1. Ca2LaCu2Hf2Si4 (Immm, orthorhombic): ML-r2SCAN cohesive energy 4.95 eV/atom
2. Y6GePd4Au13 (I4_1/a, tetragonal): ML-r2SCAN cohesive energy 4.52 eV/atom
3. BaMg3Cu2 (Cmcm, orthorhombic): ML-r2SCAN cohesive energy 2.49 eV/atom
4. Sc5Zn2Bi (I4/mcm, tetragonal): ML-r2SCAN cohesive energy 3.59 eV/atom
5. SmZn2Co8Ni5 (C2/m, monoclinic): ML-r2SCAN cohesive energy 4.34 eV/atom
6. Ba7Sr7SbAsS10 (Cmcm, orthorhombic): ML-r²SCAN+rVV10 cohesive energy 4.71 eV/atom
7. Y4MoAuC2S6 (Cm): ML-r2SCAN cohesive energy 5.61 eV/atom
8. Mg2GeSb2 (C2/m, monoclinic): ML-r²SCAN+rVV10 cohesive energy 2.81 eV/atom
9. Ba6Sc9Ga21Sn14 (C2/m, monoclinic): ML-r2SCAN cohesive energy 3.58 eV/atom
10. Y3PdZn2 (P-3m1): ML-r2SCAN cohesive energy 3.77 eV/atom
11. ordered In0.8Al0.2N (P2_1, monoclinic): ML-r2SCAN cohesive energy 4.07 eV/atom
12. RbHf2(AsO4)3 (C2/c, monoclinic): ML-r²SCAN+rVV10 cohesive energy 5.55 eV/atom
13. SrCa2Al2Ni5Au4 (R-3m, rhombohedral): ML-r2SCAN cohesive energy 4.01 eV/atom
14. KNaNp2RuAuSe6 (R3m, rhombohedral): ML-r²SCAN+rVV10 cohesive energy 4.38 eV/atom
15. Sc2GaNi (C2/c, monoclinic): ML-r2SCAN cohesive energy 4.43 eV/atom
16. La2Sc2VW5 (Imm2, orthorhombic): ML-r2SCAN cohesive energy 5.96 eV/atom
17. MgHfI3Cl3 (R3, rhombohedral): ML-r²SCAN+rVV10 cohesive energy 3.72 eV/atom
18. Rb4MgCl6 (Im-3m, cubic): ML-r²SCAN+rVV10 cohesive energy 3.41 eV/atom
19. Na6Bi2O (C2/m, monoclinic): ML-r²SCAN+rVV10 cohesive energy 2.38 eV/atom
20. ordered In0.2Al0.8As (I-4m2, tetragonal): ML-r²SCAN+rVV10 cohesive energy 3.83 eV/atom
21. BaY2HfTe6 (P-31m, trigonal): ML-r2SCAN cohesive energy 4.53 eV/atom
22. C12H19BiCl2N2 (P-1, triclinic): ML-r²SCAN+rVV10 cohesive energy 4.41 eV/atom
23. Ni3Ge3AsIr16Au (P1, triclinic): ML-r2SCAN cohesive energy 6.15 eV/atom
24. La2Zn4Al3Si (P-4m2, tetragonal): ML-r2SCAN cohesive energy 3.34 eV/atom
25. Ba7Ra4SnTe16Pb4 (P63/mmc): ML-r2SCAN cohesive energy 3.76 eV/atom
26. ZrLa9Ta4NSn25 (P1, triclinic): ML-r2SCAN cohesive energy 4.54 eV/atom
27. Ta2OsC3 (P-62m, hexagonal): ML-r2SCAN cohesive energy 7.94 eV/atom
28. ScY4Te6 (Cmcm): ML-r²SCAN+rVV10 cohesive energy 4.90 eV/atom
29. La2Sr3Ge (P63/mmc): ML-r2SCAN cohesive energy 3.03 eV/atom
30. Y3Al2W4 (C2/m, monoclinic): ML-r2SCAN cohesive energy 5.84 eV/atom
31. ZrFeAu (Amm2, orthorhombic): ML-r2SCAN cohesive energy 4.91 eV/atom
32. V8Mn12C5 (Pmmm, orthorhombic): ML-r²SCAN+rVV10 cohesive energy 4.98 eV/atom